These calculated values have been blurred a little, so none is exact

{"compound": "zinc-blende gallium monoarsenide", "system": "S-Cu pair (S_As–Cu_Ga)", "method": "approximate HSE06 hybrid DFT", "binding energy (positive if they attract) (Cu_Ga(-2) + S_As(+1) → Cu_Ga–S_As(-1)) [eV]": 1.06}
{"compound": "monoclinic hafnium(IV) oxide", "space_group": "P2_1/c", "system": "Ta-Sc pair (Ta_Hf–Sc_Hf)", "method": "approximate HSE06 hybrid DFT", "binding energy (positive if they attract) (Fermi level at mid-gap) [eV]": 0.14}
{"compound": "A-type lanthanum sesquioxide", "system": "Hf-Hf pair (Hf_La–Hf_La)", "method": "approximate HSE06 hybrid DFT", "binding energy (positive if they attract) (Hf_La(-1) + Hf_La(+1) → Hf_La–Hf_La(0)) [eV]": 0.45}
{"compound": "elemental silicon-I", "system": "S-Al pair (S_Si–Al_Si)", "method": "approximate HSE06 hybrid DFT", "binding energy (positive if they attract) (Fermi level at the conduction band's bottom) [eV]": 0.9}
{"compound": "monoclinic zirconium(IV) oxide", "space_group": "P2_1/c", "system": "Ga-Ca pair (Ga_Zr–Ca_Zr)", "method": "approximate HSE06 hybrid DFT", "remark": "the host may rearrange around Ca_Zr–Ga_Zr(+1); a lower state of Ca_Zr–Ga_Zr(+1) may be missing; the host may rearrange around Ca_Zr(0); the host may rearrange around Ga_Zr(+1)", "binding energy (positive if they attract) (Ca_Zr(0) + Ga_Zr(+1) → Ca_Zr–Ga_Zr(+1)) [eV]": 1.43}
{"compound": "zinc-blende gallium monophosphide", "space_group": "F-43m", "system": "S-O pair (S_P–O_P)", "method": "approximate HSE06 hybrid DFT", "remark": "the host may rearrange around O_P–S_P(0)", "binding energy (positive if they attract) (between neutral defects) [eV]": 1.61}
{"compound": "HfZrO4 (hafnium zirconate)", "space_group": "Pc", "system": "W-Al pair (W_Hf–Al_Hf), an ordered alloy", "method": "approximate HSE06 hybrid DFT", "remark": "some electrons of Al_Hf–W_Hf(-5) may be the host's own; Al_Hf–W_Hf(-5) may not be converged; some electrons of W_Hf(-6) may be the host's own; W_Hf(-6) may not be converged; the host may rearrange around W_Hf(-6)", "binding energy (positive if they attract) (Fermi level at the conduction band's bottom) [eV]": 0}
{"compound": "hexagonal germanium(IV) oxide", "system": "N-N pair (N_O–N_O)", "method": "approximate HSE06 hybrid DFT", "binding energy (positive if they attract) (between neutral defects) [eV]": 1.19}
{"compound": "α-aluminum(III) oxide", "system": "Zr-C pair (Zr_Al–C_O)", "method": "approximate HSE06 hybrid DFT", "remark": "C_O–Zr_Al(+7) has rearranged away from the named sites; C_O–Zr_Al(+7) may not be converged; the host may rearrange around C_O–Zr_Al(+7); C_O(+6) may not be converged", "binding energy (positive if they attract) (C_O(+6) + Zr_Al(+1) → C_O–Zr_Al(+7)) [eV]": -2.85}
{"compound": "wurtzite zinc monoxide", "system": "Al-Ag pair (Al_Zn–Ag_Zn)", "method": "approximate HSE06 hybrid DFT", "binding energy (positive if they attract) (between neutral defects) [eV]": 2.09}
{"compound": "α-gallium mononitride", "system": "vacancy-S pair (V_Ga–S_N)", "method": "approximate HSE06 hybrid DFT", "remark": "S_N–v_Ga can rearrange into a lower defect", "binding energy (positive if they attract) (Fermi level at the conduction band's bottom) [eV]": 3.05}
{"compound": "ZB indium monophosphide", "system": "N-Be pair (N_P–Be_In)", "method": "approximate HSE06 hybrid DFT", "binding energy (positive if they attract) (between neutral defects) [eV]": 0.07}
{"compound": "α-quartz SiO2", "space_group": "P3221", "system": "As on Si's site next to C on O's site", "method": "approximate HSE06 hybrid DFT", "remark": "As_Si–C_O can rearrange into a lower defect", "binding energy (positive if they attract) (As_Si(-1) + C_O(0) → As_Si–C_O(-1)) [eV]": 2.51}
{"compound": "InGaZnO4", "space_group": "P2/m", "system": "Al on Ga's site next to Sn on In's site, an ordered alloy", "method": "approximate HSE06 hybrid DFT", "binding energy (positive if they attract) (Al_Ga(0) + Sn_In(+1) → Al_Ga–Sn_In(+1)) [eV]": -0.08}
{"compound": "wurtzite aluminium nitride", "system": "Zr-Mg pair (Zr_Al–Mg_Al)", "method": "approximate HSE06 hybrid DFT", "binding energy (positive if they attract) (Mg_Al(0) + Zr_Al(+1) → Mg_Al–Zr_Al(+1)) [eV]": 0.34}
{"compound": "beta-Si3N4", "space_group": "P63/m", "system": "Mg on Si's site next to Si on N's site", "method": "approximate HSE06 hybrid DFT", "binding energy (positive if they attract) (Mg_Si(0) + Si_N(+2) + h⁺ → Mg_Si–Si_N(+3)) [eV]": 9.01}
{"compound": "molybdenite (moly disulfide)", "space_group": "P6_3/mmc", "system": "vacancy-vacancy pair (V_S–V_S)", "method": "approximate HSE06 hybrid DFT", "binding energy (positive if they attract) (v_S(0) + v_S(0) → v_S–v_S(0)) [eV]": -0.06}
{"compound": "3C-SiC", "space_group": "F-43m", "system": "vacancy of C next to interstitial H", "method": "approximate HSE06 hybrid DFT", "binding energy (positive if they attract) (v_C(+2) + H_i(-1) → v_C–H_i(+1)) [eV]": 2.54}
{"compound": "cubic yttrium sesquioxide", "system": "Si-Si pair (Si_Y–Si_Y)", "method": "approximate HSE06 hybrid DFT", "remark": "the host may rearrange around Si_Y–Si_Y(0)", "binding energy (positive if they attract) (Si_Y(-1) + Si_Y(+1) → Si_Y–Si_Y(0)) [eV]": 0.97}
{"compound": "rutile tin(IV) oxide", "system": "vacancy-Sb pair (V_Sn–Sb_Sn)", "method": "approximate HSE06 hybrid DFT", "remark": "Sb_Sn–v_Sn(+1) can rearrange into a lower defect; the host may rearrange around Sb_Sn–v_Sn(+1); Sb_Sn–v_Sn can rearrange into a lower defect; v_Sn(0) can rearrange into a lower defect; the host may rearrange around v_Sn(0); v_Sn can rearrange into a lower defect", "binding energy (positive if they attract) (Sb_Sn(+1) + v_Sn(0) → Sb_Sn–v_Sn(+1)) [eV]": 0.72}
{"compound": "tetragonal strontium titanium trioxide", "space_group": "I4/mcm", "system": "Sc-Mg pair (Sc_Ti–Mg_Ti)", "method": "approximate HSE06 hybrid DFT", "remark": "sensitive to the host's soft mode; the perfect host can distort, which the reference lacks; Mg_Ti–Sc_Ti(0) has rearranged away from the named sites; the host may rearrange around Mg_Ti–Sc_Ti(0); the host may rearrange around Mg_Ti(0)", "binding energy (positive if they attract) (between neutral defects) [eV]": 0.4}
{"compound": "monoclinic gallium sesquioxide", "system": "vacancy-vacancy pair (V_O–V_Ga)", "method": "approximate HSE06 hybrid DFT", "remark": "v_Ga–v_O can rearrange into a lower defect; v_Ga can rearrange into a lower defect", "binding energy (positive if they attract) (v_Ga(-3) + v_O(+2) → v_Ga–v_O(-1)) [eV]": 3.19}
{"compound": "2H-tungsten(IV) sulfide", "system": "vacancy-Cl pair (V_W–Cl_S)", "method": "approximate HSE06 hybrid DFT", "binding energy (positive if they attract) (between neutral defects) [eV]": 2.3}
{"compound": "B3 aluminium arsenide", "system": "H-Te pair (H_i–Te_As)", "method": "approximate HSE06 hybrid DFT", "remark": "Te_As–H_i(+2) is lower with its parts further apart", "binding energy (positive if they attract) (Te_As(+1) + H_i(+1) → Te_As–H_i(+2)) [eV]": -0.47}